Surrogate-model predictions

crystal  space group  system  method  result
m-HfO2  -  Ca_Hf–Te_O  ML-estimated HSE06  binding energy (positive if they attract) (Ca_Hf(-2) + Te_O(0) → Ca_Hf–Te_O(-2)) 0.59 eV
Ge  -  Mn_Ge–Te_Ge  ML-predicted HSE06  binding energy (positive if they attract) (Mn_Ge(-1) + Te_Ge(+2) → Mn_Ge–Te_Ge(+1)) 1.16 eV
MgO  -  Na_Mg–K_i  estimated HSE06  binding energy (positive if they attract) (Na_Mg(-1) + K_i(+1) → Na_Mg–K_i(0)) 0.54 eV
α-quartz SiO2  P3221  Hf on Si's site next to Sr on Si's site  ML-HSE06  binding energy (positive if they attract) (Hf_Si(0) + Sr_Si(+1) → Hf_Si–Sr_Si(+1)) 0.82 eV
monoclinic Ga2O3  -  Cl_i–H_i  ML-predicted HSE06  binding energy (positive if they attract) (Cl_i(0) + H_i(+1) → Cl_i–H_i(+1)) 0.33 eV
C  Fd-3m  Ti_C–Fe_i  ML-estimated HSE06  binding energy (positive if they attract) (between neutral defects) 1.69 eV
4H-SiC  -  Lu_C–Zn_Si  estimated HSE06  binding energy (positive if they attract) (Lu_C(+1) + Zn_Si(-1) → Lu_C–Zn_Si(0)) 2.89 eV
monoclinic ZrO2  -  P_O–V_O  estimated HSE06  binding energy (positive if they attract) (P_O(-1) + v_O(-1) → P_O–v_O(-2)) 0.19 eV
c-In2O3  -  Li_i–Mn_i  estimated HSE06  binding energy (positive if they attract) (between neutral defects) 0.16 eV
GaN  -  Ca_Ga–Sc_Ga  ML-HSE06  binding energy (positive if they attract) (Ca_Ga(+1) + Sc_Ga(0) → Ca_Ga–Sc_Ga(+1)) 0.07 eV
ZrHfO4  Pc  La_Zr–Mg_Zr, an ordered alloy  ML-predicted HSE06  binding energy (positive if they attract) (Fermi level at mid-gap) -0.16 eV
zinc-blende SiGe  F-43m  Sn on Ge's site next to Zn on Si's site, an ordered alloy  ML-HSE06  binding energy (positive if they attract) (between neutral defects) 0.21 eV
ZnO  -  Br_O–Si_Zn  estimated HSE06  binding energy (positive if they attract) (Br_O(+1) + Si_Zn(+2) → Br_O–Si_Zn(+3)) -1.57 eV
GaAs  -  Si_As–F_i  estimated HSE06  binding energy (positive if they attract) (Si_As(-1) + F_i(-1) → Si_As–F_i(-2)) -0.26 eV
diamond cubic Si  Fd-3m  Ag on Si's site next to C on Si's site  surrogate HSE06  binding energy (positive if they attract) (Ag_Si(-1) + C_Si(0) → Ag_Si–C_Si(-1)) 0.91 eV
zinc-blende GaSb  F-43m  Hf on Ga's site next to Zr on Ga's site  estimated HSE06  binding energy (positive if they attract) (Fermi level at mid-gap) -0.18 eV
h-BN  P63/mmc  Na on B's site next to Si on B's site  ML-predicted HSE06  binding energy (positive if they attract) (Na_B(0) + Si_B(+1) → Na_B–Si_B(+1)) 1.09 eV
zinc-blende InP  F-43m  Ag on In's site next to interstitial Li  surrogate HSE06  binding energy (positive if they attract) (Fermi level at mid-gap) 0.89 eV
tetragonal SrTiO3  I4/mcm  Si on Ti's site next to Y on Ti's site  ML-predicted HSE06  binding energy (positive if they attract) (between neutral defects) 0 eV
CaF2  Fm-3m  Mn_Ca–N_F  estimated HSE06  binding energy (positive if they attract) (between neutral defects) 2.05 eV
cubic Y2O3  -  Sn_Y–H_i  estimated HSE06  binding energy (positive if they attract) (Sn_Y(+1) + H_i(+1) → Sn_Y–H_i(+2)) -0.02 eV
sinoite (Si2N2O)  -  Li_Si–Be_i  ML-estimated HSE06  binding energy (positive if they attract) (Li_Si(-3) + Be_i(+2) → Li_Si–Be_i(-1)) 4.76 eV
rutile GeO2  P42/mnm  Sn_Ge–V_Ge  estimated HSE06  binding energy (positive if they attract) (between neutral defects) 0.43 eV
ZnGaInO4  P2/m  Ti_Ga–Co_i, an ordered alloy  ML-predicted HSE06  binding energy (positive if they attract) (between neutral defects) -0.31 eV
sapphire (Al2O3)  -  Fe_Al–Na_Al  estimated HSE06  binding energy (positive if they attract) (Fe_Al(+1) + Na_Al(0) → Fe_Al–Na_Al(+1)) 0.94 eV
2H-MoS2  -  Fe_Mo–Cr_i  estimated HSE06  binding energy (positive if they attract) (Fe_Mo(0) + Cr_i(0) → Fe_Mo–Cr_i(0)) 0.14 eV
ceria (CeO2)  Fm-3m  Mo_Ce–C_i  estimated HSE06  binding energy (positive if they attract) (between neutral defects) 1.66 eV